Predictions of a model fitted to DFT for materials that may not exist (not simulated directly).

Compound  Symmetry  Theory  Cohesive energy [eV/atom]
Dy4Ge2Se5S5  P-1  ML-r²SCAN  4.81
Cd1 P1 S6 Sb1 Zn1  #12  ML-r²SCAN+rVV10  3.28